Estimates from a network trained on simulations for possibly hypothetical materials

La$_3$LiSiSe$_7$ [P6$_3$, No. 173], selenium monovacancy, optimal growth conditions for forming the defect by ML-r2SCAN+rVV10 with HSE06 band edges (remark: further charges may be stable) => formation energy with Fermi level in mid gap 1.3 eV
Y7ZrAs7O8 [P4/nmm], (112) surface by ML-r²SCAN => surface energy 0.9 J/m²
KIr$_3$O$_6$ [Amm2, No. 38], neutral oxygen monovacancy, oxygen chemical potential at its upper limit by ML-r²SCAN => formation energy 2.8 eV
Si7As5 [P2/m], neutral Si vacancy, Si-rich by ML-r2SCAN+rVV10 => formation energy 1.9 eV
La$_3$RhAg$_2$ [Cmmm, No. 65] by ML-r²SCAN => phonon-limited resistivity at 300 K 57 μΩ cm
SrGa$_2$As$_2$O$_7$ [P422, No. 89] by ML-r2SCAN+rVV10 => bulk modulus 63 GPa
Fe7MnO8 [P4/mmm], O migration by the vacancy mechanism, charge: -2, path: the easiest by ML-HSE06 on a learned potential's paths => migration barrier 1.1 eV
BeZnGe$_2$As$_4$ [I$\bar{4}$, No. 82], lithium-on-zinc substitution by ML-r2SCAN with HSE06 band edges (remark: further charges may be stable) => transition level above valence band (0/-1) 0.0 eV
FrBaSbS$_4$ [P2$_1$/m, No. 11] by ML-HSE => predicted band gap 3.0 eV
K$_3$Nb$_2$AsS$_{11}$ [Cc, No. 9] by ML-r²SCAN => hole mass 9 m_e
phosphorus magnesium oxynitride glass (Mg/(P+Mg) = 0.08, N/(N+O) = 0.05) by ML-r2SCAN+rVV10 (remark: a learned potential made the glass) => Young's modulus 57 GPa
FeCoH$_6$O$_6$ [P6$_3$/m, No. 176] by ML-HSE => predicted band gap 3.6 eV